Task: estimate the ML-r2SCAN with HSE06 band edges result for Ru2Si on Ge(001) (remark: this method failed a lab check).
Answer: n-type SBH 0.62 eV

Q: What does ML-r2SCAN with HSE06 band edges give for a ScGa contact on Si(110), with interfacial S (remark: this method failed a lab check)?
A: The n-type SBH is 0.31 eV.

Task: estimate the ML-r2SCAN with HSE06 band edges result for Ni4B3 on 6H-SiC(000-1) (remark: this method failed a lab check).
Answer: n-type SBH 0.95 eV

Q: What does ML-r2SCAN with HSE06 band edges give for a ZrRu contact on c-BN(110) (remark: this method failed a lab check)?
A: The n-type SBH is 2.91 eV.

Task: estimate the ML-r2SCAN with HSE06 band edges result for CuGa2 on SiGe(001) (remark: this method failed a lab check).
Answer: n-type SBH 0.79 eV

Q: What does ML-r2SCAN with HSE06 band edges give for a Nb3Ga contact on N-terminated diamond(110) (remark: this method failed a lab check)?
A: The n-type SBH is 2.71 eV.

Q: What does ML-r2SCAN with HSE06 band edges give for a Fe3Ga contact on AlN(0001) (remark: this method failed a lab check)?
A: The n-type SBH is 2.50 eV.

Q: What does ML-r2SCAN with HSE06 band edges give for a TiSb contact on Si(110), with interfacial Hf (remark: this method failed a lab check)?
A: The n-type SBH is 0.29 eV.

Task: estimate the ML-r2SCAN with HSE06 band edges result for a TiB contact on β-Ga2O3(100) (remark: this method failed a lab check).
Answer: n-type SBH 0.04 eV

Q: What does ML-r2SCAN with HSE06 band edges give for a Lu5Si3 contact on Si(110) (remark: this method failed a lab check)?
A: The n-type SBH is 0.34 eV.

Q: What does ML-r2SCAN with HSE06 band edges give for Er on SiGe(110) (remark: this method failed a lab check; 4f levels left out)?
A: The n-type SBH is 0.57 eV.

Task: estimate the ML-r2SCAN with HSE06 band edges result for a CoSn2 contact on Ge(100) (remark: this method failed a lab check).
Answer: n-type SBH 0.66 eV

Q: What does ML-r2SCAN with HSE06 band edges give for a Hf2Si contact on ZnO(0001) (remark: this method failed a lab check)?
A: The n-type SBH is -0.52 eV.

Q: What does ML-r2SCAN with HSE06 band edges give for a Hf5Ge3 contact on ZnO(10-10) (remark: this method failed a lab check)?
A: The n-type SBH is -0.27 eV.

Q: What does ML-r2SCAN with HSE06 band edges give for Ta3Sn on Ga2AsP(001) (remark: this method failed a lab check)?
A: The n-type SBH is 1.04 eV.

Q: What does ML-r2SCAN with HSE06 band edges give for a RhBi contact on Si(100), with interfacial Zr (remark: this method failed a lab check)?
A: The n-type SBH is 0.52 eV.